Estimates for ideal, clean interfaces

estimated r2SCAN+rVV10 predicts that aluminum(111)/yttrium dodecaboride (110) has a work of separation of 2.48 J/m². estimated r2SCAN+rVV10 gives platinum digermanide (110)/YAg(110) a work of separation of 2.25 J/m².